amorphous La67Zr33 oxide | ML-r²SCAN with HSE06's shift (remark: a learned potential made the glass; this method failed a lab check) | predicted E_Tauc 5.14 eV